Estimated by a model fitted to DFT

Al at a site normally held by Si next to one Sc atom in place of a host Si atom in silicon was studied in ML-HSE06 (remark: shallow levels aren't counted), where its transition level above valence band (0/-1) equals 0.77 eV.
Within ML-predicted HSE06, a nearest-neighbor pair of Te substituting for O and a N atom occupying an O site in theta-Al2O3 (C2/m) is found to have a binding energy of the complex formed via N_O(0) + Te_O(0) → N_O–Te_O(0) of 0.64 eV.
The nearest-neighbour configuration of Co at an interstitial site and the Sc_Hf substitutional defect in monoclinic HfO2 (P21/c) was studied in ML-HSE06, where its binding energy of the +1 complex equals 0.8 eV.
Within ML-predicted r2SCAN, Ga migration by the interstitial mechanism in SiO2 (P3221) (α-quartz, charge +1) is found to have a kinetic barrier to long-range diffusion of 0.32 eV.
Interstitial Be next to interstitial Mn in β-Ga2O3 (C2/m) was studied in ML-estimated HSE06, where its energy lowering upon pairing, Be_i(+2) + Mn_i(+2) → Be_i–Mn_i(+4) equals -1.14 eV.
Within estimated HSE06, a complex of Li substituting for Al and the Al vacancy in wurtzite AlN (P63mc) (remark: shallow levels aren't counted) is found to have a transition level above valence band (+1/0) of 1.09 eV.
Within ML-predicted HSE06, La occupying one Zr site adjacent to the W_Zr substitutional defect in monoclinic ZrO2 is found to have a binding energy of the +2 complex of 0.37 eV.